# Approximate values from a learned model (not calculations)

crystal; space group; case; theory; E_vac − E_VBM [eV]
GeSiO3; P2/c; (001) surface, from the bulk band edges; ML-HSE; 6.7
SrGeS3; Pnma; (100) surface, from the bulk band edges; ML-HSE; 6.6
Cd4In2SnO9; Fddd; (010) surface, from the bulk band edges; ML-r²SCAN; 6.0
La2Cd2O3Se2; I4/mmm; (103) surface, from the bulk band edges; ML-r²SCAN; 4.7
ZnAs; C2/m; (001) surface, from the bulk band edges; ML-r2SCAN+rVV10; 4.5
Ba2AuN; R-3m; (01-12) surface, from the bulk band edges; ML-r²SCAN; 2.7
CS; Pnma; (100) surface, from the bulk band edges; ML-r2SCAN+rVV10; 6.9
Co2OS; I-42d; (110) surface, from the bulk band edges; ML-HSE; 6.2
LuInO3; Pnma; (101) surface, from the bulk band edges; ML-HSE; 6.7
GeP; C2/m; (111) surface, from the bulk band edges; ML-r2SCAN+rVV10; 5.0
La4O4Se2S; Amm2; (140) surface, from the bulk band edges; ML-HSE; 5.0
CaTiSe2; R-3m; (01-12) surface, from the bulk band edges; ML-HSE; 4.1
Sc6WO12; R-3; (11-20) surface, from the bulk band edges; ML-r²SCAN; 5.1
SnSb2Te4; R-3m; (10-11) surface, from the bulk band edges; ML-r2SCAN+rVV10; 4.5
CNaKN2; P212121; (011) surface, from the bulk band edges; ML-HSE; 4.1
Cu2HgSiTe3S; Cm; (010) surface, from the bulk band edges; ML-r²SCAN; 5.1
K4Ca2BeF10; Cm; (111) surface, from the bulk band edges; ML-HSE; 8.0
Ag3Ga(PO4)2; C2/m; (110) surface, from the bulk band edges; ML-r²SCAN; 6.6
Ra2(NbO3)(OH)3; P-62m; (20-21) surface, from the bulk band edges; ML-HSE; 6.0
ScInTe3; Pnma; (100) surface, from the bulk band edges; ML-r2SCAN+rVV10; 5.4
Zn2TaN3; C2/m; (10-1) surface, from the bulk band edges; ML-r²SCAN; 4.9
Pb4ZrSn3O12; I4mm; (100) surface, from the bulk band edges; ML-HSE; 6.3
ordered In1.5Al0.5O3; R-3; (10-11) surface, from the bulk band edges; ML-r²SCAN; 6.7
K2CN2; C2/m; (20-1) surface, from the bulk band edges; ML-r²SCAN; 3.5
Cs4BiSb3; P21; (010) surface, from the bulk band edges; ML-r²SCAN; 2.2
Al(OCs)2Br·2H2O; C2/c; (001) surface, from the bulk band edges; ML-HSE; 6.4
CdS; Pnma; (111) surface, from the bulk band edges; ML-r2SCAN+rVV10; 6.1
MoF5; Pbcm; (100) surface, from the bulk band edges; ML-HSE; 9.0
TiO2(N2O4); P-1; (001) surface, from the bulk band edges; ML-HSE; 8.9
La2SbCuS5; Pnma; (100) surface, from the bulk band edges; ML-r²SCAN; 5.2
Ca2ZrS4; Pbam; (010) surface, from the bulk band edges; ML-r²SCAN; 5.7
BaScCuS3; Pnma; (001) surface, from the bulk band edges; ML-HSE; 3.0